Estimates for ideal, clean interfaces

compound	theory	remark	work of separation [J/m²]
LaCuO$_3$(01$\bar{1}$2) (R$\bar{3}$c) deposited on TiTe$_2$(0001) (P$\bar{3}$m1)	ML-estimated r2SCAN+rVV10	-	0.57
ZrGeTe$_4$(010) (Cmc2$_1$) deposited on BaSrTi$_2$O$_6$(100) (I4mm) [perovskite (110)]	ML-estimated r2SCAN+rVV10	-	0.32
Pm-3m ScF3(110) on Fm-3m MgO(100)	ML-estimated r2SCAN+rVV10	-	0.5
Pnma NiGe(001) on I-42m NiSi3P4(100)	ML-estimated r2SCAN+rVV10	this method failed a lab check: work of separation	2.02